Approximate values from a learned model for materials that may not exist (not first-principles results).

Calculations on Al2Li4SbTe2I3 (P-4m2, No. 115) with ML-r²SCAN+rVV10 yield an E_f of -0.9 eV/atom.
Calculations on Sn4PdY (Cmmm, No. 65) with ML-DFT (r2SCAN) yield an estimated bandgap of 0.0 eV.